Estimates for ideal, clean interfaces

When hafnium disilicide (010)/zinc aluminum selenide (100) is calculated with estimated r2SCAN+rVV10 (remark: this method failed a lab check: work of separation), the work of separation W$_{sep}$ is 0.93 J/m². When PtCoO$_2$(01$\bar{1}$2)/BaPd(010) is calculated with estimated r2SCAN+rVV10, the work of separation W$_{sep}$ is 1.55 J/m².